Q: What does ML-r²SCAN give for Al4In12Ga4RuPt3 in I41/amd?
A: The enthalpy of formation is -0.27 eV/atom.

Q: What does ML-r²SCAN+rVV10 give for HgCd3Te4 (110) in No. 215?
A: The specific surface energy is 0.35 J/m2.

Q: What does ML-HSE give for Hf3RuS6 in No. 148?
A: The predicted energy gap is 0.00 eV.

Q: What does ML-r²SCAN give for K2Pt2Sn (010) in No. 15?
A: The oxygen adsorption energy calculated with the r²SCAN functional is 0.06 eV.

Q: What does ML-r²SCAN+U+rVV10 give for K5NiCl8 in Cmmm?
A: The CBM effective mass is 10.1 m₀.

Q: What does ML-r²SCAN give for Sc2CoRu2Ni3Cr2 (100) in No. 55?
A: The specific surface energy is 2.17 J/m2.

Task: estimate the ML-r²SCAN+rVV10 with HSE06 band edges result for a Mn-on-In substitution in InGaSe3 in No. 169 (remark: further charges may be stable).
Answer: acceptor level (0/-) above Ev 0.79 eV

Task: estimate the ML-r²SCAN result for crystalline CaZrN2 on amorphous ZrO2 (remark: a learned potential made the glass; this method failed a lab check).
Answer: effective work function 3.84 eV